Estimated by a model fitted to DFT

P41212 Ti5Si4(100) on C2/m NbAs2(001); ML-r²SCAN+rVV10; work of separation: 3.3 J/m²
rhombohedral B6O (01-12) on a cubic SrO (100) substrate; ML-r²SCAN+rVV10; work of separation: 1.66 J/m²